Estimates, from a fitted model

# ML-estimated energy gap [eV]; ML-estimated volume per atom [Å^3]; ML-estimated formation enthalpy [eV/atom]
Gd2TaRhO7 2.37 12.42 -3.0
Sc2BiP3O12 4.55 13.08 -2.8
EuSBrO3 2.83 17.37 -2.2
orthorhombic GdAsO3 (Pnma) 3.84 13.51 -2.7
Nb2H15N6Br7 2.56 14.72 -0.64
Ca3MgNb2O9 3.99 11.96 -3.2
Ba4Sb3S8Cl0.95I0.05 2.11 28.7 -1.5
SbSn2Se0.3I3S1.7 1.57 33.1 -0.40